Ta₂Te₆MoP₆Au₃ (P3̄1m) by ML-r2SCAN → B_0 47 GPa
Zn₅Al₄Mo (R32) by ML-r2SCAN → B_0 112 GPa
La₅AsP₄ (Immm) by ML-r²SCAN+rVV10 → B_0 76 GPa
Sc₄Ti₂V₂Sn₂O₁₇ (Pm) by ML-r²SCAN+rVV10 → B_0 169 GPa
Fe₄C₂TeS (P6̄m2) by ML-r2SCAN → B_0 98 GPa
Ba₄Zr₃S₁₀ (Cc) by ML-r²SCAN+rVV10 → B_0 55 GPa
SrYMn₂O₅ (P4/mmm) by ML-r²SCAN+U → B_0 143 GPa
Cs₂PdSe₈ (I4₁/acd) by ML-r²SCAN+rVV10 → B_0 17 GPa